Machine-learning estimates for materials that may not exist

With ML-r²SCAN+rVV10 with HSE06 band edges, we obtain for IrAs₃(100) on top of BiCuS₂(001) a valence offset (film less substrate) of 1.35 eV.
With ML-r²SCAN+rVV10 with HSE06 band edges, we obtain for Na₂Se(111) on top of RbLuO₂(0001) a valence offset (film less substrate) of -1.44 eV.
Calculations on P63/m Si3N4(10-10) on R3m InGaZnO4(11-20) with ML-r²SCAN+rVV10 with HSE06 band edges yield a valence offset (film less substrate) of 1.24 eV.
Calculations on ZnGeN₂(010) on top of GeAsSe(001) with ML-r²SCAN+rVV10 with HSE06 band edges yield a valence offset (film less substrate) of 0.01 eV.
With ML-r²SCAN+rVV10 with HSE06 band edges, we obtain for MgH₂(110) on top of PbS(110) a valence offset (film less substrate) of -2.37 eV.
Calculations on PbSe(110) on top of trigonal RuO₂(0001) with ML-r²SCAN+rVV10 with HSE06 band edges yield a valence offset (film less substrate) of 1.27 eV.
With ML-r²SCAN+rVV10 with HSE06 band edges, we obtain for ε-GaSe(0001) on top of PtF₄(010) a valence offset (film less substrate) of 2.21 eV.
Calculations on YGaO₃(101̄4) [R3̄c] on top of trigonal SiO₂(101̄0) with ML-r²SCAN+rVV10 with HSE06 band edges yield a valence offset (film less substrate) of 1.08 eV.
Calculations on CuGaS₂(110) on top of Pb₂ZrTiO₆(110) [perovskite (100)] with ML-r²SCAN+rVV10 with HSE06 band edges yield a valence offset (film less substrate) of 1.38 eV.
With ML-r²SCAN+rVV10 with HSE06 band edges, we obtain for SiS₂(100) on top of Ag₂ZnSnS₄(001) a valence offset (film less substrate) of -2.02 eV.
Calculations on Ag₂SiO₃(001) on top of Xe(111) with ML-r²SCAN+rVV10 with HSE06 band edges yield a valence offset (film less substrate) of 2.35 eV.
Calculations on SrSiO₃(111̄) on top of AlAu(010) [Cmcm] with ML-r²SCAN+rVV10 with HSE06 band edges yield a valence offset (film less substrate) of -3.89 eV.
Calculations on BaPdS₂(110) on top of Mg₂PN₃(100) with ML-r²SCAN+rVV10 with HSE06 band edges yield a valence offset (film less substrate) of 0.13 eV.
Calculations on R-3m KYS2(0001) on R-3m BaTiF6(11-20) with ML-r²SCAN+rVV10 with HSE06 band edges yield a valence offset (film less substrate) of 5.78 eV.
With ML-r²SCAN+rVV10 with HSE06 band edges, we obtain for ScNbO₄(010) on top of Bi₂SiO₅(100), coincidence cell 2 a valence offset (film less substrate) of -0.52 eV.
Calculations on CoAl₂O₄(100) on top of MoSe₂(0001) with ML-r²SCAN+rVV10 with HSE06 band edges yield a valence offset (film less substrate) of -2.19 eV.
Calculations on BaSb₂O₆(101̄1) on top of Sr₂NI(112̄0), coincidence cell 2 with ML-r²SCAN+rVV10 with HSE06 band edges yield a valence offset (film less substrate) of -3.36 eV.
Calculations on Sr₂B₂O₅(001) on top of MgSe(100) with ML-r²SCAN+rVV10 with HSE06 band edges yield a valence offset (film less substrate) of -2.77 eV.
With ML-r²SCAN+rVV10 with HSE06 band edges, we obtain for RbLuS₂(0001) on top of YF₃(010), coincidence cell 2 a valence offset (film less substrate) of 7.04 eV.
Calculations on C2/c SrGeO3(11-1) on Pnma BaCeO3(001) with ML-r²SCAN+rVV10 with HSE06 band edges yield a valence offset (film less substrate) of -1.51 eV.
Calculations on SrCaSi(100) on top of CuScO₂(112̄2), coincidence cell 2 with ML-r²SCAN+rVV10 with HSE06 band edges yield a valence offset (film less substrate) of 2.08 eV.
With ML-r²SCAN+rVV10 with HSE06 band edges, we obtain for CdF₂(110) on top of RbLaO₂(101̄4) a valence offset (film less substrate) of -2.88 eV.
With ML-r²SCAN+rVV10 with HSE06 band edges, we obtain for P-3m1 BaMg2Sb2(0001) on Pm-3m CsBr(110) a valence offset (film less substrate) of 3.24 eV.
With ML-r²SCAN+rVV10 with HSE06 band edges, we obtain for Ba₅Ta₄O₁₅(0001) on top of SrS(100) a valence offset (film less substrate) of -1.95 eV.
Calculations on Na₂O(111) on top of BaO₂(001) with ML-r²SCAN+rVV10 with HSE06 band edges yield a valence offset (film less substrate) of 1.03 eV.
With ML-r²SCAN+rVV10 with HSE06 band edges, we obtain for R-3m CaCN2(01-12) on Pnma LaAsTe(001) a valence offset (film less substrate) of -2.32 eV.
Calculations on CuBSe₂(110) on top of TmNiSb(110) with ML-r²SCAN+rVV10 with HSE06 band edges (remark: 4f levels left out) yield a valence offset (film less substrate) of -0.71 eV.
Calculations on CsF(110) on top of BiScO₃(010) with ML-r²SCAN+rVV10 with HSE06 band edges yield a valence offset (film less substrate) of -1.90 eV.
Calculations on OsAl₂(001) on top of CsAuCl₃(001) with ML-r²SCAN+rVV10 with HSE06 band edges yield a valence offset (film less substrate) of 0.28 eV.
With ML-r²SCAN+rVV10 with HSE06 band edges, we obtain for CaSe(100) on top of cubic BN(110) a valence offset (film less substrate) of 2.68 eV.
With ML-r²SCAN+rVV10 with HSE06 band edges, we obtain for LaTaO₄(100) on top of LuN(100) a valence offset (film less substrate) of -3.47 eV.
With ML-r²SCAN+rVV10 with HSE06 band edges, we obtain for AlN(112̄0) on top of Mg₃BN₃(101̄0) a valence offset (film less substrate) of -0.99 eV.